Predictions of a model fitted to DFT for materials that may not exist (not calculations)

Q: What does ML-r2SCAN+rVV10 give for Cu3Au(111)/ZnGa2O4(001) (remark: this method failed a lab check)?
A: The effective work of adhesion min(W_sep, 2γ_metal) is 1.14 J m-2.

Task: estimate the ML-r2SCAN+rVV10 result for La(111)/TiO2-terminated BaTiO3(001) (remark: this method failed a lab check).
Answer: effective work of adhesion min(W_sep, 2γ_metal) 1.88 J m-2

Q: What does ML-r2SCAN+rVV10 give for Ir(111)/C-terminated Ti3AlC(111) (remark: this method failed a lab check)?
A: The effective work of adhesion min(W_sep, 2γ_metal) is 5.0 J m-2.

Task: estimate the ML-r2SCAN+rVV10 result for Al(111) on Sr-ended SrHfO3(101) (orthorhombic perovskite structure) (remark: this method failed a lab check).
Answer: effective work of adhesion min(W_sep, 2γ_metal) 1.02 J m-2

Q: What does ML-r2SCAN+rVV10 give for Pb(111)/WO3(−101) (remark: this method failed a lab check)?
A: The effective work of adhesion min(W_sep, 2γ_metal) is 0.497 J m-2.

Q: What does ML-r2SCAN+rVV10 give for Mo(110)/ε-TaN-type TaN(11−20) (remark: this method failed a lab check)?
A: The effective work of adhesion min(W_sep, 2γ_metal) is 3.62 J m-2.

Q: What does ML-r2SCAN+rVV10 give for Mo(110)/SnO2(100) (remark: this method failed a lab check)?
A: The effective work of adhesion min(W_sep, 2γ_metal) is 3.35 J m-2.

Q: What does ML-r2SCAN+rVV10 give for Hf(0001) on LaGaO3(010) (orthorhombic perovskite structure) (remark: this method failed a lab check)?
A: The effective work of adhesion min(W_sep, 2γ_metal) is 3.66 J m-2.

Q: What does ML-r2SCAN+rVV10 give for Ta(110)/NiSi2(110) (remark: this method failed a lab check)?
A: The effective work of adhesion min(W_sep, 2γ_metal) is 4.24 J m-2.

Q: What does ML-r2SCAN+rVV10 give for Ce(001)/LiTaO3(11−20) (remark: this method failed a lab check)?
A: The effective work of adhesion min(W_sep, 2γ_metal) is 2.07 J m-2.

Q: What does ML-r2SCAN+rVV10 give for CuZn(110)/BaSO4(100) (remark: this method failed a lab check)?
A: The effective work of adhesion min(W_sep, 2γ_metal) is 0.414 J m-2.

Task: estimate the ML-r2SCAN+rVV10 result for Au(111) on Si-ended Mo3Si(110) (A15 structure) (remark: this method failed a lab check).
Answer: effective work of adhesion min(W_sep, 2γ_metal) 2.42 J m-2

Q: What does ML-r2SCAN+rVV10 give for Hf(0001)/PdSi(011) (remark: this method failed a lab check)?
A: The effective work of adhesion min(W_sep, 2γ_metal) is 3.82 J m-2.

Task: estimate the ML-r2SCAN+rVV10 result for Pt3Sn(111)/TiAl-terminated Ti3AlN(111) (remark: this method failed a lab check).
Answer: effective work of adhesion min(W_sep, 2γ_metal) 3.40 J m-2

Task: estimate the ML-r2SCAN+rVV10 result for TiN(001)/Ta2Si(112) (remark: this method failed a lab check).
Answer: effective work of adhesion min(W_sep, 2γ_metal) 2.50 J m-2

Q: What does ML-r2SCAN+rVV10 give for Be(0001)/Sn-terminated SrSnO3(010) (remark: this method failed a lab check)?
A: The effective work of adhesion min(W_sep, 2γ_metal) is 2.08 J m-2.

Task: estimate the ML-r2SCAN+rVV10 result for Ir(001)/PtCoO2(11−20) (remark: this method failed a lab check).
Answer: effective work of adhesion min(W_sep, 2γ_metal) 3.21 J m-2

Task: estimate the ML-r2SCAN+rVV10 result for Be(0001) on Ni2Si(100) (Co2Si structure) (remark: this method failed a lab check).
Answer: effective work of adhesion min(W_sep, 2γ_metal) 3.27 J m-2

Q: What does ML-r2SCAN+rVV10 give for CuPd(110)/BeAl2O4(100) (remark: this method failed a lab check)?
A: The effective work of adhesion min(W_sep, 2γ_metal) is 1.70 J m-2.

Q: What does ML-r2SCAN+rVV10 give for Ni(001) on Ti2N(101) (anti-rutile structure) (remark: this method failed a lab check)?
A: The effective work of adhesion min(W_sep, 2γ_metal) is 3.81 J m-2.

Task: estimate the ML-r2SCAN+rVV10 result for Ni(001)/Sc2Si2O7(111) (remark: this method failed a lab check).
Answer: effective work of adhesion min(W_sep, 2γ_metal) 1.28 J m-2

Task: estimate the ML-r2SCAN+rVV10 result for Sb(0001)/OsB2(210) (remark: this method failed a lab check).
Answer: effective work of adhesion min(W_sep, 2γ_metal) 0.60 J m-2

Q: What does ML-r2SCAN+rVV10 give for CuAu(101) on Pt-ended PtCoO2(0001) (delafossite structure) (remark: this method failed a lab check)?
A: The effective work of adhesion min(W_sep, 2γ_metal) is 2.76 J m-2.

Task: estimate the ML-r2SCAN+rVV10 result for Na(110)/Li2O(111) (remark: this method failed a lab check).
Answer: effective work of adhesion min(W_sep, 2γ_metal) 0.265 J m-2